λ-NdBO$_3$ (101) with a trigonal Zr$_5$Te$_6$ (10$\bar{1}$1) overlayer by ML-r2SCAN+rVV10 (remark: this method failed a lab check) → W$_{sep}$ 0.75 J m⁻²
pyrochlore Ca$_2$Ta$_2$O$_7$ (110) with an orthorhombic Cs$_2$S$_3$ (010) overlayer by ML-r2SCAN+rVV10 (remark: this method failed a lab check) → W$_{sep}$ 0.62 J m⁻²
I-42d AgAlTe2(101) on P63mc GaN(10-10) by ML-r2SCAN+rVV10 (remark: this method failed a lab check) → W$_{sep}$ 1.11 J m⁻²
trigonal SiO$_2$ (01$\bar{1}$1) with a cubic TiPtGe (110) overlayer by ML-r2SCAN+rVV10 (remark: this method failed a lab check) → W$_{sep}$ 1.86 J m⁻²
I4/mmm VNi3(001) on Fm-3m RbH(110), fit 3 by ML-r2SCAN+rVV10 (remark: this method failed a lab check) → W$_{sep}$ 1.44 J m⁻²
orthorhombic SrSn (010) with an α-Th (100) overlayer by ML-r2SCAN+rVV10 (remark: this method failed a lab check) → W$_{sep}$ 1.10 J m⁻²
Fm-3m Ag(111) on Pnma Nb2C(201) by ML-r2SCAN+rVV10 (remark: this method failed a lab check) → W$_{sep}$ 2.58 J m⁻²
R-3m CdCN2(01-12) on Pm-3m NiAl(110) by ML-r2SCAN+rVV10 (remark: this method failed a lab check) → W$_{sep}$ 1.21 J m⁻²